Throughout this document, values are a machine-learned model's estimates of what the named functional would produce, not calculations or measurements. Some random noise has been added.

Our ML-predicted HSE06 estimate of the defect binding energy (pair and separate parts all uncharged, positive means bound) for one Li atom in an interstitial position with the P-on-Ge substitution as its nearest neighbour in Ge is 0.35 eV.
For the neutral binding energy (referenced to the two isolated neutral defects, positive if pairing is favoured) of a single vanadium interstitial immediately neighbouring substitutional B in silicon, ML-predicted HSE06 yields 1.9 eV.
We consider a vacancy with one As and two Te on neighbouring lattice sites in Si, for which the ML-predicted HSE06 cluster binding energy (isolated neutral vacancy and dopants minus the neutral cluster) is 7.7 eV.
The ML-predicted HSE06 functional places the overall binding energy for a vacancy whose nearest neighbours include two Zn and two Al in Si (remark: all defects neutral) at 6.0 eV.
For the complex formed when the S interstitial joins a cluster of three Sn substituted next to a vacancy in silicon, the attachment energy (one extra neutral interstitial joining a neutral cluster, positive if bound) at the ML-predicted HSE06 level of theory is 3.7 eV.
Applied to the first-neighbour pair formed by a single Au interstitial and Ta substituting for Si in SiGe (F-43m), ML-predicted HSE06 gives the pair binding energy (neutral charge states, negative if unbound) as 3.5 eV.
Modelling a substitutional B atom adjacent to the Ga-on-Si substitution in Si with ML-predicted HSE06, one finds that the pair binding energy (neutral charge states, negative if unbound) is about 0.1 eV.
Modelling the dopant-decorated vacancy SeV in silicon after capturing a single Ti interstitial with ML-predicted HSE06, one finds that the interstitial trapping energy (energy before capture minus energy after, neutral charge states throughout) is about 3.2 eV.
Density functional theory with ML-predicted HSE06 puts the interstitial binding energy (relative to the existing neutral cluster and a distant neutral interstitial, positive if bound) for silicon containing a single Cr interstitial attached to a complex of one vacancy and three Mg on adjoining lattice sites at 2.1 eV.
Result for the 1NN complex of an interstitial Zr atom with Cu at a site normally held by Ge in SiGe, ordered as zinc blende (the real alloy is random), ML-predicted HSE06 level, binding energy (neutral pair relative to its separate neutral parts, positive if bound): 2.40 eV.
What does ML-predicted HSE06 give for the neutral complex binding energy of a vacant Ge site as a nearest neighbour of substitutional Ni on the Ge site in SiGe, ordered as zinc blende (the real alloy is random)? about -0.40 eV.
Estimated pair binding energy (neutral charge states, negative if unbound) for a defect pair in SiGe, ordered as zinc blende (the real alloy is random) with an interstitial Hf atom next to the Cr interstitial (ML-predicted HSE06): 0.95 eV.
In this work, the total neutral-cluster binding energy for a dopant-vacancy complex of composition P2B2V in Ge at the ML-predicted HSE06 level is about 3.4 eV.
Density functional theory with ML-predicted HSE06 puts the complex binding energy (sum of the two neutral formation energies minus that of the neutral pair) for the first-neighbour pair formed by a single Ba atom replacing Ge and C at an interstitial site in Ge at 1.4 eV.
For the pair binding strength (energy by which the neutral pair lies below its separate neutral constituents) for the 1NN complex of Pt occupying one Ge site with one Pt atom in an interstitial position in SiGe (F-43m), the ML-predicted HSE06 value is 1.06 eV.
As for SiGe, ordered as zinc blende (the real alloy is random) containing one Mn atom in an interstitial position and substitutional Br on the Ge site as nearest neighbours, the pair binding energy (energy of the isolated neutral defects minus that of the neutral pair) with ML-predicted HSE06 comes out at 1.6 eV.
